Approximate values from a learned model for known or invented materials

We ran ML-r2SCAN+rVV10 on amorphous Cu89N11 (remark: a learned potential made the glass) and found that its formation energy is 0.20 eV/atom. When amorphous H45Si24C19N12 at 2.721 g/cm³ is calculated with ML-r2SCAN+rVV10 (remark: a learned potential made the glass), the formation energy is -0.15 eV/atom. We ran ML-r2SCAN on amorphous Mg70Y12Fe18 (remark: a learned potential made the glass) and found that its formation energy is 0.13 eV/atom. We ran ML-r2SCAN+rVV10 on amorphous P33Se31Te20Zr16 (remark: a learned potential made the glass) and found that its formation energy is -0.38 eV/atom. When amorphous Ge43S28Te16Si13 is calculated with ML-r2SCAN+rVV10 (remark: a learned potential made the glass), the formation energy is -0.13 eV/atom. When amorphous Ni59B24W17 is calculated with ML-r2SCAN (remark: a learned potential made the glass), the formation energy is -0.04 eV/atom. We ran ML-r2SCAN+rVV10 on amorphous Ge39Zn30W25In6 oxide (remark: a learned potential made the glass) and found that its formation energy is -1.87 eV/atom. When amorphous Zn70Ta30 oxide is calculated with ML-r2SCAN+rVV10 (remark: a learned potential made the glass), the formation energy is -2.21 eV/atom. When amorphous Nb50La50 oxide is calculated with ML-r2SCAN+rVV10 (remark: a learned potential made the glass), the formation energy is -3.36 eV/atom. When amorphous ZnO-Al2O3 (molar ratio 89.5:10.5) is calculated with ML-r2SCAN+rVV10 (remark: a learned potential made the glass), the formation energy is -1.91 eV/atom. We ran ML-r2SCAN+rVV10 on amorphous SnO2–SiO2–CaO (63 mol% SnO2, 19 mol% SiO2, 18 mol% CaO) (remark: a learned potential made the glass) and found that its formation energy is -2.19 eV/atom. When amorphous Al45Sn42Zn13 oxide is calculated with ML-r2SCAN+rVV10 (remark: a learned potential made the glass), the formation energy is -2.34 eV/atom.